Machine-learning estimates, not calculations

Q: What does ML-predicted r2SCAN+rVV10 give for Cmcm TiSi2(010) on P4/mbm Nb3B2(100)?
A: The work of separation (WoS) is 4.17 J/m^2.

Task: estimate the ML-predicted r2SCAN+rVV10 result for Fm-3m PtSn2(111) on P63/m LaBr3(10-10) (remark: this method failed a lab check: work of separation).
Answer: work of separation (WoS) 0.35 J/m^2

Q: What does ML-predicted r2SCAN+rVV10 give for Pm-3m FeNi3(111) on R-3m Sb(0001)?
A: The work of separation (WoS) is 1.76 J/m^2.

Q: What does ML-predicted r2SCAN+rVV10 give for a cubic Cr(111)/cubic YH2(111) junction?
A: The work of separation (WoS) is 1.88 J/m^2.

Task: estimate the ML-predicted r2SCAN+rVV10 result for a rhombohedral PdCoO2(0001)/rhombohedral SrSn2As2(0001) junction.
Answer: work of separation (WoS) 2.48 J/m^2

Task: estimate the ML-predicted r2SCAN+rVV10 result for a cubic PrB6(111)/orthorhombic TlAgTe(101) junction (remark: this method failed a lab check: work of separation).
Answer: work of separation (WoS) 0.66 J/m^2

Q: What does ML-predicted r2SCAN+rVV10 give for an orthorhombic KO(111)/cubic Na2Se(111) junction?
A: The work of separation (WoS) is 0.67 J/m^2.

Q: What does ML-predicted r2SCAN+rVV10 give for an orthorhombic Si2N2O(110)/rhombohedral BaSiF6(10-10) junction?
A: The work of separation (WoS) is 0.92 J/m^2.

Task: estimate the ML-predicted r2SCAN+rVV10 result for I4/mmm La2BiO2(101) on Fm-3m Al(100).
Answer: work of separation (WoS) 1.21 J/m^2

Q: What does ML-predicted r2SCAN+rVV10 give for a cubic YZn(100)/cubic Rb2PtCl6(111) junction (remark: this method failed a lab check: work of separation)?
A: The work of separation (WoS) is 2.46 J/m^2.

Q: What does ML-predicted r2SCAN+rVV10 give for a cubic K(110)/tetragonal ZnSnAs2(110) junction (remark: this method failed a lab check: work of separation)?
A: The work of separation (WoS) is 1.25 J/m^2.

Q: What does ML-predicted r2SCAN+rVV10 give for a cubic Co(100)/hexagonal NiAs(10-10) junction?
A: The work of separation (WoS) is 2.79 J/m^2.